Machine-learning estimates, not calculations

Compound & Space group & Case & Theory & Migration barrier [eV] \\
\hline
bulk 2H-molybdenum disulphide & - & diffusion of interstitial tellurium, charge state +2 & estimated r2SCAN & 1 \\
SnO2 & P42/mnm & Lu migration by the vacancy mechanism, rutile, on Sn's site, paired with a vacancy of Sn, charge -5 & ML-estimated HSE06 & 3.01 \\
rutile germania & - & migration of the Ga$_\text{Ge}$–V$_\text{Ge}$ pair, charge state -5 & ML-predicted r2SCAN & 2.52 \\
ZnSe & F-43m & Br migration by the interstitial mechanism, zinc-blende, charge -1 & estimated HSE06 & 0.93 \\
gallium antimonide & - & diffusion of interstitial molybdenum, charge state +2 & ML-predicted r2SCAN & 0.95 \\
Ge & Fd-3m & Ti migration by the interstitial mechanism, diamond-cubic, charge +4 & estimated HSE06 & 1.27 \\
rhombohedral yttrium oxyfluoride & - & diffusion of interstitial silicon, charge state +4 & ML-r2SCAN & 2.17 \\
ordered ferroelectric Hf$_{0.5}$Zr$_{0.5}$O$_2$ & - & diffusion of interstitial iron, charge state +3 & surrogate r2SCAN & 2.43 \\
GaAs & F-43m & Lu migration by the vacancy mechanism, zinc-blende, on Ga's site, paired with a vacancy of Ga, charge -3 & ML-estimated r2SCAN & 2.23 \\
α-quartz silica & - & diffusion of interstitial germanium, charge state +4 & ML-predicted r2SCAN & 0.64 \\
4H-silicon carbide & - & diffusion of interstitial magnesium, charge state +2 & surrogate HSE06 & 2.23 \\
zircon-type ZrSiO$_4$ & - & diffusion of interstitial germanium, charge state +4 & ML-estimated HSE06 & 1.16 \\
wurtzite beryllium oxide & - & diffusion of interstitial antimony, charge state 0 & ML-HSE06 & 1.18 \\
monoclinic zirconium dioxide & - & diffusion of interstitial cobalt, charge state +1 & ML-r2SCAN & 2.85 \\
Si & Fd-3m & Zr migration by the interstitial mechanism, diamond-cubic, charge +1 & estimated r2SCAN & 2.3 \\
zinc-blende ZnS & - & diffusion of interstitial bromine, charge state +3 & ML-predicted HSE06 & 1.22 \\
magnesium oxide & - & migration of the Te$_\text{O}$–V$_\text{O}$ pair, charge state +2 & estimated r2SCAN & 3.84 \\
ZnTe & F-43m & O migration by the vacancy mechanism, zinc-blende, on Te's site, paired with a vacancy of Te, charge +1 & ML-estimated HSE06 & 1.93 \\
GaP & F-43m & O migration by the interstitial mechanism, zinc-blende, charge -2 & ML-HSE06 & 1.92 \\
cuprite copper(I) oxide & - & diffusion of interstitial sulfur, charge state 0 & ML-predicted r2SCAN & 0.52 \\
θ-aluminum oxide & - & diffusion of interstitial lutetium, charge state +3 & surrogate r2SCAN & 1.61 \\
HfO2 & P21/c & vanadium migration by the interstitial mechanism, monoclinic, charge 0 & ML-predicted HSE06 & 2.71 \\
CdTe & F-43m & Si migration by the interstitial mechanism, zinc-blende, charge 0 & estimated r2SCAN & 0.57 \\
bixbyite scandia & - & diffusion of interstitial cobalt, charge state +2 & ML-r2SCAN & 1.53 \\
C & Fd-3m & W migration by the interstitial mechanism, diamond-cubic, charge +1 & estimated HSE06 & 3.77 \\
AlN & P63mc & Mg migration by the interstitial mechanism, wurtzite, charge 0 & estimated HSE06 & 1.18 \\
rhombohedral LAO & - & diffusion of interstitial germanium, charge state +4 & surrogate r2SCAN & 1.85 \\
ordered zinc-blende Si$_{0.5}$Ge$_{0.5}$ & - & diffusion of interstitial vanadium, charge state 0 & ML-predicted HSE06 & 1.47 \\
indium phosphide & - & migration of the Cd$_\text{In}$–V$_\text{In}$ pair, charge state -4 & surrogate r2SCAN & 1.76 \\
tungsten & - & migration of the P$_\text{W}$–V$_\text{W}$ pair & ML-r2SCAN & 1.87 \\
tetragonal tin monoxide & - & migration of the C$_\text{O}$–V$_\text{O}$ pair, charge state -2 & ML-predicted r2SCAN & 2.49 \\
Ga2O3 & C2/m & Bi migration by the interstitial mechanism, β-phase, charge +1 & ML-predicted r2SCAN & 0.82 \\